Estimates, from a fitted model

Columns: ML-estimated rigidity modulus [GPa]; ML-estimated Debye temperature [K]; ML-estimated formation enthalpy [eV/atom]; ML-estimated heat conductivity [W/(m K)]; ML-estimated compression modulus [GPa]
Rb3P11C3H9 (P21/c): 6.2 208 -0.14 1.51 11.1
Gd2B5F21: 19.8 322 -3.5 2.97 34.0
Y2Rb: 7.2 147 0.08 4.92 15.4
WMgClF11: 10.4 212 -2.3 1.14 15.1
Cd2Ge: 25.9 231 0.01 12.1 59
Mg2Si0.316Sn0.2Ge0.474Sb0.01 (Fm-3m): 43.4 461 -0.31 2.86 52
LiF0.94Cl0.06: 43.7 664 -3.1 6.7 64
Li16.42As0.32Si3.68: 22.0 500 -0.27 2.75 29.0
Er2(WO4)3: 35.7 298 -2.7 2.41 73
Ni2TiCdSb2: 46.3 299 -0.46 3.02 99
Al5Ce: 45.9 391 -0.34 23.4 80
Ta2Cu5Si2O14: 51 408 -2.1 3.10 94
InBMo: 97 416 -0.20 27.3 179
TaSi: 113 406 -0.51 25.3 217
Cu6.92Mn0.08Zr2: 51 313 -0.15 22.6 133
FeCr2Nb2O9: 78 550 -2.5 2.54 172
InLiSeF10: 12.1 242 -2.2 1.19 20.4
Pd2.43Co0.47Cd0.0024Ca0.1176Al1.98Si3O12: 95 652 -2.5 5.7 179
VAl: 73 537 -0.26 43.7 134
AlTa2N: 112 378 -0.77 25.4 233
NdSrClO2: 39.6 325 -3.4 2.29 78
ZrGe: 75 416 -0.9 16.2 130
Eu6Zn6Si5O14: 54 381 -2.6 2.65 98
Ti3AlGe: 70 460 -0.56 7.8 121
Dy0.75Nd0.25 (Fm-3m): 20.7 165 -0.05 8.8 38.9
Zr6CrLi3Sc3N13: 128 638 -1.7 5.2 182
Sc3C: 39.3 418 -0.53 8.6 78
Sc3Ge2: 66 419 -1.0 3.29 92
La0.7Hf0.3B6: 144 733 -0.48 61 186
Al0.8Fe0.4Co5.92W0.88: 105 467 -0.12 18.3 217
CdH4SO6: 15.3 324 -1.3 1.29 35.1
Mo2CoGe2: 100 423 -0.22 8.3 197